# Learned estimates of DFT results (not first-principles results)

ML-r²SCAN gives the NiYB4(010) surface (Pbam) a surface energy γ of 2.70 J m-2.